Approximate values: calculated results with some random noise added.

Modelling P4_2/mmc PtS(101) covered by Pm-3n Mo3Ga(100) (remark: this method failed a lab check: a barrier's change between two metals on one substrate) with approximate r2SCAN+rVV10 with HSE06 band edges, one finds that the electron barrier is about 0.3 eV.
Approximate r2SCAN+rVV10 | monolayer PbI2 on W(110) (remark: the sheet didn't stay whole) | unrelaxed work of separation | about 2.27 J/m²
The approximate DFT (r2SCAN) data give the free energy of segregation to grain boundaries for the Ag host with Au solute at T = 750 K as about -0.1 eV.
As for P4/nmm CaHCl(001) on I4/mmm Ba2SnO4(001), the work of separation with approximate r2SCAN+rVV10 comes out at 0.0 J/m².
Approximate hybrid DFT (HSE06) transition level below conduction band (-1/-2) for a defect pair of a zinc substitutional on gallium and a gallium-on-arsenic antisite in zinc blende gallium arsenide (F-43m): -0.2 eV.
For a defect pair of a fluorine substitutional on oxygen and a calcium substitutional on hafnium in monoclinic hafnium oxide, the lowest energy found relative to the nearest pair (charge -1, 3.73 Å apart) expected from approximate DFT (r2SCAN) is about 0.62 eV.
The short answer is that the approximate hybrid DFT (HSE06) binding energy (positive if they attract) (between neutral defects) for a defect pair of an oxygen interstitial and a fluorine substitutional on oxygen in cubic yttrium oxide (Ia-3) (remark: the host may rearrange around F_O–O_i(0)) is about 3.94 eV.
For Sc on Hf's site next to Sr on Hf's site in monoclinic HfO2 (P21/c) (remark: the host may rearrange around Sc_Hf–Sr_Hf(0); the host may rearrange around Sr_Hf(0)), the binding energy (positive if they attract) (between neutral defects) at the approximate hybrid DFT (HSE06) level of theory is about 0.65 eV.
For Sb substituting for Si in plane 1 (site 1, 4 Si neighbors) at the a-Ni0.50Si0.50/Si interface, sample 3, the segregation energy from the bulk at the approximate r2SCAN (VASP, relaxed) level of theory is -1.1 eV.
Question: For the In0.375Al0.625As0.6875P0.3125/In0.0625Al0.125Ga0.8125As interface on GaAs(001), what is the hole barrier from the first layer into the second in approximate HSE06 + spin-orbit coupling? Answer: -0.4 eV.
The approximate r2SCAN+rVV10 with HSE06 band edges result for the electron barrier from the lower sheet into the upper of PtSTe on ZrS2 (remark: unreliable, as it has next to no gap) is about 0.98 eV.
For Al for Ge in plane 1 (site 4, with 3 Ti, 2 Ge and 1 Si as neighbours) at a contact of amorphous Ti0.50(Si,Ge)0.50 on Si0.5Ge0.5, sample 9, the shift of the electron barrier expected from approximate r2SCAN (VASP, relaxed) is 0.3 eV.
The shift of the electron barrier that approximate HSE06 + spin-orbit coupling assigns to Se for Si in the film (site 1, with 2 Ti and 4 Si as neighbours) at a contact of amorphous Ti0.50Si0.50 on Si, wide sample 2 is 0.06 eV.
The table lists the approximate r2SCAN+rVV10 with HSE06 band edges electron barrier from the lower sheet into the upper for the In2Se3-tet/MoSe2 vdW heterojunction as about -0.08 eV.
